Machine-learning estimates, not calculations

At the estimated HSE06 level, a nearest-neighbor pair of Mg substituting for Si and a B atom occupying a C site in 4H-SiC shows a stabilization energy of the pair in B_C(0) + Mg_Si(+1) → B_C–Mg_Si(+1) of 1.51 eV.
At the surrogate r2SCAN level, the +3 state of Ta_int in ZnS (zinc-blende) shows a hopping barrier for long-range diffusion of 1.22 eV.
According to ML-HSE06, As on Zr's site next to Mg on Hf's site in HfZrO4 (space group Pc) (an ordered alloy) (remark: shallow levels aren't counted) has a -3/-5 charge-state transition energy above the VBM of 5.03 eV.
At the estimated HSE06 level, C on O's site next to interstitial Cu in bixbyite In2O3 (space group Ia-3) (remark: shallow levels aren't counted) shows a +3/+1 level relative to the VBM of 2.08 eV.
According to ML-estimated r2SCAN, vacancy-mediated Cd_Ga (V_Ga partner) with charge -4 in GaN (wurtzite) has a migration enthalpy of 2.14 eV.
According to ML-predicted HSE06, B on Ga's site next to Sc on In's site in CuAu-I ordered InGaAs2 (space group P-4m2) (an ordered alloy) has a binding energy at E_F = the conduction band's bottom of -0.04 eV.
At the ML-estimated HSE06 level, Se_int in the +2 charge state in GeO2 (α-quartz) shows a long-range migration barrier of 0.99 eV.
According to ML-HSE06, Ba on In's site next to Sb on In's site in zinc-blende InP (space group F-43m) has a binding energy (positive if they attract) (Ba_In(-1) + Sb_In(+2) → Ba_In–Sb_In(+1)) of 0.73 eV.